Approximate values from a learned model for possibly hypothetical materials:

Y2SiP (space group Cmcm), (110) surface by ML-RPBE -> adsorption energy of H by RPBE -0.36 eV
tetragonal Ca3O2(102) surface (space group P4/nmm) by ML-r2SCAN -> adsorption energy of CO by r2SCAN -1.97 eV
TaVGe (space group P-62m), (11-21) surface by ML-BEEF-vdW, on RPBE's structures -> adsorption energy of O by BEEF-vdW -2.55 eV
orthorhombic Y5Si2Sb2(100) surface (space group Cmce) by ML-RPBE -> adsorption energy of O by RPBE -2.25 eV
monoclinic RuNi2Y8(20-1) surface (space group C2/m) by ML-r2SCAN -> adsorption energy of OH by r2SCAN -2.75 eV
orthorhombic Cr3FeSe6(310) surface (space group Fdd2) by an ML model of the study of adsorption in HSE06+D4 (starting from r2SCAN's structures) -> adsorption energy of CO by HSE06+D4 -0.96 eV
monoclinic SrAs5Ru2Pb2(51-1) surface (space group C2/m) by ML-RPBE -> adsorption energy of OH by RPBE -0.32 eV
orthorhombic Co9Sc12MgTh10(122) surface (space group Pmm2) by an ML model of the study of adsorption in HSE06+D4 (starting from r2SCAN's structures) -> adsorption energy of CO by HSE06+D4 -3.19 eV
orthorhombic Al5Fe(131) surface (space group Cmmm) by an ML model of the study of adsorption in HSE06+D4 (starting from r2SCAN's structures) -> adsorption energy of CH3 by HSE06+D4 0.49 eV
orthorhombic HfScAgSe4(101) surface (space group Imma) by ML-BEEF-vdW, on RPBE's structures -> adsorption energy of S by BEEF-vdW -0.27 eV
tetragonal Ga2Mg2YLa15(221) surface (space group P42/mmc) by ML-RPBE -> adsorption energy of S by RPBE -3.51 eV
monoclinic CuCaO2(10-1) surface (space group C2/m) by ML-r2SCAN -> adsorption energy of S by r2SCAN 0.27 eV
Li2SrP3 (space group Cmcm), (110) surface by ML-r2SCAN -> adsorption energy of COOH by r2SCAN -1.31 eV
Mg5NiAg (space group P4/mmm), (111) surface by ML-RPBE -> adsorption energy of OH by RPBE -1.42 eV
Rh6Si5 (space group C2/m), (023) surface by an ML model of the study of adsorption in HSE06+D4 (starting from r2SCAN+rVV10's structures) -> adsorption energy of S by HSE06+D4 -1.46 eV
Zr4Ti2In2Rh5Pb3 (space group I-4m2), (112) surface by ML-r2SCAN -> adsorption energy of H by r2SCAN -0.93 eV
Na4BaBi2 (space group R-3m), (10-17) surface by an ML model of the study of adsorption in HSE06 (starting from r2SCAN's structures) -> adsorption energy of F by HSE06 -1.31 eV
tetragonal Sn2Pd(110) surface (space group I4/mcm) by ML-r2SCAN -> adsorption energy of CO by r2SCAN -0.55 eV
modderite (CoAs), (011) face by ML-r2SCAN -> adsorption energy of O by r2SCAN 1.10 eV
tetragonal Be3AlMn3(001) surface (space group I4mm) by an ML model of the study of adsorption in HSE06 (starting from r2SCAN's structures) -> adsorption energy of S by HSE06 -2.59 eV
triclinic MoMg3(01-1) surface (space group P-1) by ML-r2SCAN -> adsorption energy of OH by r2SCAN -1.90 eV
Rb2Pd2Hg (space group R-3m), (10-17) surface by ML-RPBE -> adsorption energy of S by RPBE -1.36 eV
Mn6Ga5Fe4Si5 (space group P63/mmc), (0001) surface by ML-RPBE -> adsorption energy of H by RPBE -0.48 eV
Li2BaCd2Si2 (space group R-3m), (01-18) surface by an ML model of the study of adsorption in HSE06+D4 (starting from r2SCAN's structures) -> adsorption energy of S by HSE06+D4 -2.01 eV